formula  method  remark  p-type Schottky barrier [eV]
interface between PdGa and H-terminated diamond (110)  ML-r2SCAN with HSE06 band edges  this method failed a lab check  0.38
interface between NbH₂ and GaAs (110)  ML-r2SCAN with HSE06 band edges  this method failed a lab check  0.70
interface between Ni₂Ga₃ and Ge (100)  ML-r2SCAN with HSE06 band edges  this method failed a lab check  0.07
interface between Ti₂Ga and N-terminated diamond (100)  ML-r2SCAN with HSE06 band edges  this method failed a lab check  1.95
interface between BaSi₆ and 4H-SiC (0001̄)  ML-r2SCAN with HSE06 band edges  this method failed a lab check  1.14
interface between CuSe₂ and InAlAs₂ (110)  ML-r2SCAN with HSE06 band edges  this method failed a lab check  0.69
interface between NiGe and GaN (0001̄)  ML-r2SCAN with HSE06 band edges  this method failed a lab check  2.17
Ag3Sb on InGaP2(001)  ML-r2SCAN with HSE06 band edges  this method failed a lab check  0.69
interface between CoGa and AlGaN₂ (101̄0)  ML-r2SCAN with HSE06 band edges  this method failed a lab check  2.42
interface between ScSn₂ and 4H-SiC (0001)  ML-r2SCAN with HSE06 band edges  this method failed a lab check  1.99
Mo2N on GaN(000-1)  ML-r2SCAN with HSE06 band edges  this method failed a lab check  1.91
Au5Sn on InAlP2(110)  ML-r2SCAN with HSE06 band edges  this method failed a lab check  0.92